SrSc2Se4 (space group Pnma), (101) surface
functional: ML-r²SCAN+rVV10
surface energy σ: 0.82 J/m2

copper zinc gallium telluride CuZn$_{2}$GaTe$_{4}$ (space group I-42m), (001) face
functional: ML-r²SCAN+rVV10
surface energy σ: 0.57 J/m2

Ca6 Ga6 In2 La3 Mg1(130) (space group Imm2)
functional: ML-DFT-r2SCAN
surface energy σ: 0.86 J/m2

As1 Ga1 O6 Zn2(010) (space group P2$_{1}$/c)
functional: ML-DFT-r2SCAN
surface energy σ: 1.22 J/m2